Estimated by a model fitted to DFT

α-Al$_{2}$O$_{3}$, La–Sc defect pair ($\mathrm{La_{Al}}$–$\mathrm{Sc_{Al}}$) by surrogate HSE06 (remark: shallow levels aren't counted) => E(2+/+) - E$_{VBM}$ 0.34 eV
GaN, H–Li defect pair ($\mathrm{H_{i}}$–$\mathrm{Li_{i}}$) by surrogate HSE06 (remark: shallow levels aren't counted) => E(2+/0) - E$_{VBM}$ 2.21 eV
bixbyite In$_{2}$O$_{3}$, La–F defect pair ($\mathrm{La_{In}}$–$\mathrm{F_{i}}$) by surrogate HSE06 (remark: shallow levels aren't counted) => E(+/0) - E$_{VBM}$ 0.53 eV
HfO2 (space group Pca21), vacancy of Hf next to interstitial Li by ML-HSE06 (remark: shallow levels aren't counted) => E(−/3−) - E$_{VBM}$ 1.71 eV
ordered Hf$_{0.5}$Zr$_{0.5}$O$_{2}$ (space group No. 7), F–Sb defect pair ($\mathrm{F_{O}}$–$\mathrm{Sb_{Zr}}$), ordered alloy by ML-estimated HSE06 (remark: shallow levels aren't counted) => E(0/2−) - E$_{VBM}$ 5.09 eV
beta-Ga$_{2}$O$_{3}$ (space group No. 12), Ga–Mn defect pair ($\mathrm{Ga_{O}}$–$\mathrm{Mn_{i}}$) by ML-predicted HSE06 (remark: shallow levels aren't counted) => E(2+/+) - E$_{VBM}$ 2.57 eV
4H-SiC, Be–F defect pair ($\mathrm{Be_{C}}$–$\mathrm{F_{C}}$) by estimated HSE06 (remark: shallow levels aren't counted) => E(+/0) - E$_{VBM}$ 1.75 eV
AlN, Li–Si defect pair ($\mathrm{Li_{Al}}$–$\mathrm{Si_{N}}$) by surrogate HSE06 (remark: shallow levels aren't counted) => E(2−/3−) - E$_{VBM}$ 4.31 eV
Si, Cu–N defect pair ($\mathrm{Cu_{i}}$–$\mathrm{N_{i}}$) by ML-predicted HSE06 (remark: shallow levels aren't counted) => E(+/0) - E$_{VBM}$ 0.14 eV
zinc-blende Si$_{0.5}$Ge$_{0.5}$, Bi–Re defect pair ($\mathrm{Bi_{Ge}}$–$\mathrm{Re_{Si}}$), ordered alloy by ML-HSE06 (remark: shallow levels aren't counted) => E(2+/+) - E$_{VBM}$ 0.27 eV
zircon-type ZrSiO$_{4}$, Hf–La defect pair ($\mathrm{Hf_{Si}}$–$\mathrm{La_{Zr}}$) by ML-HSE06 (remark: shallow levels aren't counted) => E(+/0) - E$_{VBM}$ 0.2 eV
monoclinic ZrO2 (space group P21/c), Re on Zr's site next to Re on Zr's site by ML-estimated HSE06 (remark: shallow levels aren't counted) => E(2−/3−) - E$_{VBM}$ 5.07 eV